Predictions of a model fitted to DFT for possibly hypothetical materials

When a neutral Bi vacancy in Ba2Bi3At3PbO6 [I4mm] (Bi-rich) is calculated with ML-r2SCAN, the E_f is 3.0 eV. We ran an ML model of a dielectric-dependent hybrid + SOC on β-Al0.25In0.5Ga1.25O3/β-Al1.25In0.5Ga0.25O3 on β-Al0.25Ga1.75O3(−201) (remark: this method failed a lab check) and found that its valence-band edge of β-Al₀.₂₅In₀.₅Ga₁.₂₅O₃ above that of β-Al₁.₂₅In₀.₅Ga₀.₂₅O₃ is 0.3 eV. When a Ba₃Sb gate on Al₂O₃ is calculated with ML-r2SCAN (remark: a learned potential made the glass; this method failed a lab check), the effective gate work function φm,eff is 3.2 eV. When the interface of GaAsSb (87.5% Sb) with AlGaSb (93.75% Al) on In₀.₁₂₅Al₀.₈₇₅Sb(001) is calculated with ML-HSE06 + SOC (remark: this method failed a lab check), the conduction-band edge of Al₀.₉₃₇₅Ga₀.₀₆₂₅Sb above that of GaAs₀.₁₂₅Sb₀.₈₇₅ is 0.8 eV.